{"formula": "tetragonal UCs2I2Cl4", "sg": "I4/mmm", "xc": "ML-r2SCAN+U shifted to the HSE06 gap", "long-wavelength limit of the optical refractive index n∞": 1.76}
{"formula": "monoclinic Bi2Cr3Te3S9", "sg": "P2_1/c", "xc": "ML-r2SCAN+rVV10 shifted to the HSE06 gap", "long-wavelength limit of the optical refractive index n∞": 3.43}
{"formula": "monoclinic GdRb2Cs3O6", "sg": "C2/m", "xc": "ML-r2SCAN shifted to the HSE06 gap", "long-wavelength limit of the optical refractive index n∞": 1.80}
{"formula": "monoclinic ThMgAg2Se4", "sg": "P2/m", "xc": "ML-r2SCAN+rVV10 shifted to the HSE06 gap", "long-wavelength limit of the optical refractive index n∞": 2.81}
{"formula": "monoclinic PuLaIn2Te4", "sg": "P2/m", "xc": "ML-r2SCAN+rVV10 shifted to the HSE06 gap", "long-wavelength limit of the optical refractive index n∞": 3.24}
{"formula": "BaTcO4Br", "sg": "C2/m", "xc": "ML-r2SCAN+rVV10 shifted to the HSE06 gap", "long-wavelength limit of the optical refractive index n∞": 1.96}
{"formula": "orthorhombic AgKSO4", "sg": "Cmcm", "xc": "ML-r2SCAN shifted to the HSE06 gap", "long-wavelength limit of the optical refractive index n∞": 1.66}
{"formula": "monoclinic Sn9TiO20", "sg": "C2/m", "xc": "ML-r2SCAN shifted to the HSE06 gap", "long-wavelength limit of the optical refractive index n∞": 1.99}